Formula, Space group, Method, Heat of formation [eV/atom]
Ag₂HgSiTe₄, P4₃2₁2, ML-DFT-HSE06, -0.16
La₃CuNi₃Sb₆Au₃, Cm, ML-r²SCAN+rVV10, -0.68
Cs₂TlAsCl₆, R3, ML-r²SCAN+rVV10, -1.55
B₆BiIn, Pm3̄, ML-DFT-r2SCAN, 0.21